Rough figures, taken from calculations and perturbed at random.

The predicted Ec(ZnO) - Ec(SiO2) for a ZnO (10-10) (P6_3mc)/SiO2 (10-10) (P3_221) junction, using approximate r2SCAN+rVV10 with HSE06 band edges, is -4.1 eV.
Here the Ev(GaP) - Ev(InGa3N4) for F-43m GaP(100) on Cm InGa3N4(010) [wurtzite (11-20)] is given by approximate r2SCAN+rVV10 with HSE06 band edges as about 0.61 eV.
When Ru_i diffusion in bulk 2H-tungsten(IV) selenide (q = 0, unpaired electrons: 2) is treated with approximate r2SCAN meta-GGA, the upper bound on the 3D migration barrier is about 2.8 eV.
Next is the GaAs/Ge(001) heterojunction with Be replacing an interfacial Ge atom (sheet concentration of 1.55×10¹⁴ atoms/cm²), where approximate r2SCAN meta-GGA puts the energy of segregation from the germanium interior to the interface at -0.5 eV.
The Eb (energy cost of separating the pair) for (Mo_W–P_Se)⁰ from Mo_W⁰ + P_Se⁰ that approximate HSE06 hybrid DFT assigns to a molybdenum substitutional on tungsten next to a phosphorus substitutional on selenium in 2H-tungsten(IV) selenide is about -0.13 eV.
For iridium-vacancy-assisted migration of iridium-site rhenium in fcc iridium, approximate r2SCAN meta-GGA gives the diffusion activation energy as about 5.2 eV.
